A fitted model's guesses for possibly hypothetical materials (not first-principles results):

With ML-r2SCAN, we obtain for the (210) Si30GePt2C33 surface in P-1 a surface energy of 2.68 J/m2. Calculations on amorphous Ge0.56Y0.44O1.14N0.42 with ML-HSE06 (remark: a learned potential made the glass) yield an estimated gap with tail states of 3.89 eV. Calculations on tetragonal ZnF2(101)/orthorhombic La2TiO5(001) with ML-r²SCAN+rVV10 with HSE06 band edges yield a valence offset (film less substrate) of -1.74 eV. With ML-r²SCAN+rVV10, we obtain for Cs2Al2CdSnTe7 in P21/c (temperature: 300) a mean lattice thermal conductivity with one isotope of each element at 300 K by the Boltzmann equation in r2SCAN of 0.286 W/(m K). Calculations on IrP2O5 in C2/m with ML-r²SCAN+rVV10 yield a hole mass of 1.83 m_e. Calculations on amorphous La75Sb16Ti9 oxide with ML-r2SCAN (remark: a learned potential made the glass) yield a formation energy of -3.18 eV/atom. Calculations on ordered YHf0.25Zr0.75Cu4 in P21/m with ML-r2SCAN yield an energy of formation of -0.17 eV/atom. With ML-r²SCAN+U, we obtain for Li7Al4Ni4AgF28 in Imma a bulk modulus of 76 GPa. Calculations on hexagonal GaN(11-20) grown on anti-Ruddlesden-Popper Ca4P2O(001) with ML-r²SCAN+rVV10 (remark: this method failed a lab check) yield a work of separation of 1.27 J/m². Calculations on a Li dopant on a Zn site in ordered Cd0.5Zn0.5S in Pna21 with an ML model of the study of a defect (r²SCAN, against HSE06's band edges, with one trapped carrier's self-interaction removed) (remark: further charges may be stable) yield a defect's formation energy in mid-gap, under the growth that favours it of 0.16 eV. With ML-r²SCAN+rVV10, we obtain for S and Bi on each other's sites in Bi3SiS6 in Cmc21 (charge: 0) an energy to exchange two nearby atoms of 1.42 eV. With ML-r²SCAN and r²SCAN+rVV10, we obtain for Cs2RbCd3Br9 in Pnma an electronic permittivity of 3.46. Calculations on the (010) Fe3Ga2Cr surface in C2/m with ML-r²SCAN+rVV10 yield a work function of 4.69 eV. Calculations on Zr2AlO4 in Cm with ML-HSE06 yield an estimated band gap of 0.83 eV. Calculations on rhombohedral RbLuSe2(10-14) grown on SiO2(001) (P41212) with ML-r²SCAN+rVV10 (remark: this method failed a lab check) yield a work of separation of 1.28 J/m². With ML-HSE06, we obtain for gadolinium titanium niobate (GdTiNbO6) in Pnc2 an energy of formation of -3.24 eV/atom. With ML-r2SCAN, we obtain for the (010) surface of Ba2Sb2Se5 in P212121 a surface energy of 0.31 J/m2. With an ML model of the study of adsorption in HSE06 (starting from r²SCAN+rVV10's structures), we obtain for the (120) SrGa2GeN4 surface in Pmn21 an adsorption energy of O by HSE06 of 1.33 eV. With ML-HSE06, we obtain for K2LiGaF6 in Fm-3m an electronic permittivity of 2.05. With ML-r2SCAN, we obtain for the (110) surface of Pd7Au4Cd in P-1 a surface energy of 1.36 J/m2. Calculations on a dilute Sn solute in fcc palladium with ML-r2SCAN yield a heat of solution from its element of -2.04 eV. With ML-r2SCAN, we obtain for the (10-1) CsHTeOF4 surface in P21 (from the bulk band edges) an ionization energy of 7.31 eV. Calculations on Bi(0001) on Hf-ended SrHfO3(010) (orthorhombic perovskite structure) with ML-r²SCAN+rVV10 with HSE06 band edges yield an electron barrier of 3.12 eV. Calculations on TbRu2CP in Cmcm with ML-r2SCAN yield a plasma frequency of 3.28 eV. With ML-r2SCAN, we obtain for LuZrF7 in P21/c a mean lattice thermal conductivity with one isotope of each element at 300 K by the Boltzmann equation in r2SCAN of 1.86 W/(m K). With ML-r2SCAN, we obtain for amorphous (Al2O3)0.355(Y2O3)0.298(SiO2)0.347 (remark: a learned potential made the glass) a formation energy of -3.35 eV/atom. Calculations on the (001) facet of selenious anhydride (SeO2) in P212121 (from the bulk band edges) with ML-r2SCAN yield an ionization energy of 7.81 eV. With ML-r²SCAN+rVV10, we obtain for As23TcSe30S6 in Cm a bulk modulus of 27.2 GPa. Calculations on the (010) surface of CaAg3Ga2 in Cmmm with ML-r2SCAN yield an adsorption energy of H2O by r2SCAN of -0.78 eV. With ML-r2SCAN, we obtain for Ba3Hf2O5S2 in I4/mmm an electronic permittivity of 4.75. With ML-r²SCAN with HSE06 band edges, we obtain for Zr on the Ba site in Ba2MgZr3O9 in P4/mmm (in the growth environment that most promotes this defect) (remark: further charges may be stable) a formation energy with Fermi level in mid gap of -1.24 eV. With ML-r²SCAN+rVV10, we obtain for CuAu(101)/rock salt-structured TaN(110) (remark: this method failed a lab check) a work of separation of 3.05 J/m².